Estimated by a model fitted to DFT

[ML-estimated HSE06] HfO2 [Pca21, No. 29], Br dopant on an O site next to Ni at an interstitial site (remark: shallow levels aren't counted): (1−/3−) thermodynamic transition level below the conduction band edge = 0.62 eV